ML estimates for real and hypothetical materials (not calculations)

According to ML-DFT (r2SCAN), the (10-11) surface of TiO2 in P3221 (from the bulk band edges) has an ionization potential of 8.49 eV.
According to ML-DFT (r2SCAN), the (101) surface of NiV2O6 in P-1 (from the bulk band edges) has an ionization potential of 7.91 eV.
According to ML-DFT (r2SCAN), TaSbO5(100) surface in Pnma (from the bulk band edges) has an ionization potential of 8.38 eV.
At the ML-r2SCAN+U level, Sn2MoO4(110) surface in C2/c (from the bulk band edges) shows an ionization potential of 4.54 eV.
According to ML-hybrid DFT (HSE06), rock-salt SrPo(100) surface (from the bulk band edges) has an ionization potential of 4.69 eV.
According to ML-hybrid DFT (HSE06), Be2PN3(010) surface in Cc (from the bulk band edges) has an ionization potential of 7.45 eV.
According to ML-hybrid DFT (HSE06), the (100) surface of HgPO3H in P-1 (from the bulk band edges) has an ionization potential of 7.50 eV.
According to ML-hybrid DFT (HSE06), the (20-21) surface of CsNaPtF6 in P312 (from the bulk band edges) has an ionization potential of 8.29 eV.
According to ML-r2SCAN+rVV10, La3SbTe3(02-21) surface in R3c (from the bulk band edges) has an ionization potential of 4.27 eV.
At the ML-r2SCAN+U level, the (001) surface of TaAlO4 in P21/c (from the bulk band edges) shows an ionization potential of 7.61 eV.
At the ML-DFT (r2SCAN) level, the (10-1) surface of AgSnF6 in P-1 (from the bulk band edges) shows an ionization potential of 9.09 eV.
According to ML-r2SCAN+rVV10, Al2BiAs(001) surface in I-42d (from the bulk band edges) has an ionization potential of 5.24 eV.
At the ML-r2SCAN+rVV10 level, the (010) surface of CsBiS2 in C2/c (from the bulk band edges) shows an ionization potential of 4.43 eV.
At the ML-hybrid DFT (HSE06) level, Rb4PbO4(101) surface in P21/c (from the bulk band edges) shows an ionization potential of 4.25 eV.
At the ML-hybrid DFT (HSE06) level, Ba2TeSe(102) surface in I-42d (from the bulk band edges) shows an ionization potential of 4.73 eV.
According to ML-DFT (r2SCAN), Ga2Sn2O5(111) surface in C2/c (from the bulk band edges) has an ionization potential of 5.48 eV.